Surrogate-model predictions

At the surrogate r2SCAN+rVV10 level, I41/amd WB(001) on F-43m ZnS(100) (remark: this method failed a lab check: work of separation) shows a work of separation of 1 J/m².
At the surrogate r2SCAN+rVV10 level, C2/m MgV2O6(001) on R-3m NaRhO2(10-14) shows a work of separation of 1 J/m².
At the surrogate r2SCAN+rVV10 level, KI(110) [Fm3̄m]/ZnSe(110) [F4̄3m] shows a work of separation of 0.3 J/m².
At the surrogate r2SCAN+rVV10 level, NdSb(100) [Fm3̄m]/BN(110) [F4̄3m] (remark: this method failed a lab check: work of separation) shows a work of separation of 0.7 J/m².
According to surrogate r2SCAN+rVV10, MgO₂H₂(0001) [P3̄m1]/InSe(0001) [P6₃/mmc] has a work of separation of 0.2 J/m².
According to surrogate r2SCAN+rVV10, Ba₃SnO(100) [Pm3̄m]/Li₂Te(111) [Fm3̄m] (remark: this method failed a lab check: work of separation) has a work of separation of 0.9 J/m².
According to surrogate r2SCAN+rVV10, Tc(101̄0) [P6₃/mmc]/W(111) [Im3̄m] has a work of separation of 5.3 J/m².
According to surrogate r2SCAN+rVV10, Tm₂O₂S(0001) [P3̄m1]/ZrO₂(101) [P4₂/nmc] has a work of separation of 2.6 J/m².
At the surrogate r2SCAN+rVV10 level, SrMg₂Bi₂(101̄1) [P3̄m1]/Si₂N₂O(010) [Cmc2₁] shows a work of separation of 1.6 J/m².
According to surrogate r2SCAN+rVV10, Cu(100) [Fm3̄m]/YPtSb(100) [F4̄3m] (remark: this method failed a lab check: work of separation) has a work of separation of 2.1 J/m².
At the surrogate r2SCAN+rVV10 level, NaN₃(011̄2) [R3̄m]/InAs(110) [F4̄3m] shows a work of separation of 0.3 J/m².
At the surrogate r2SCAN+rVV10 level, ZrO₂(001) [P4₂/nmc]/PbSe(100) [Fm3̄m] shows a work of separation of 0.5 J/m².